Estimates, from a fitted model

Columns: ML-estimated thermal conductivity [W/(m K)]; ML-estimated average atomic volume [Å³]; ML-estimated characteristic Debye temperature [K]
Er3AlNiS7 (erbium aluminum nickel sulfide) 1.38, 19.70, 306
Tm6RuSb2 (thulium ruthenium antimonide) 3.00, 25.6, 212
Si2Au (Pa-3) 25.2, 17.43, 307
Ti2SeN2 6.5, 13.02, 507
Y2C2O7 2.81, 11.36, 514
EuSi0.1HgSn0.9S4 0.83, 25.2, 197
KCaF3 (potassium calcium fluoride) 4.44, 16.75, 419
Mg2V2Ni2H12O15 2.23, 8.71, 530
BaBiTeO 1.12, 29.2, 174
Na6InP3 (P21/m) 1.67, 24.4, 309
BeTe0.85Se0.15 23.3, 21.2, 345
As2Ca3S8 1.68, 23.4, 287
YInFe2 intermetallic 7.6, 18.40, 298
RbCu3Te2 (rubidium copper telluride) 0.69, 24.6, 178
NaHo0.08Lu0.92Cl4 (sodium holmium lutetium chloride) 1.31, 27.1, 184
InBiSCl2 0.70, 26.7, 167
Li8GeS6 3.01, 17.03, 423
IrSb2.25As0.75 (Im-3, #204) 12.8, 23.1, 282
LaAsSe2O 1.45, 22.7, 219
AsIrGe 13.1, 16.85, 360
KAg3Rh2S5 (potassium silver rhodium sulfide) 0.70, 19.55, 212
Ta3Ag3Mo2F6 (tantalum silver molybdenum fluoride) 3.01, 14.45, 234
Ba3Nb2Br3F13 0.92, 18.15, 227
CuIr2Te0.06S3.94 4.86, 17.09, 261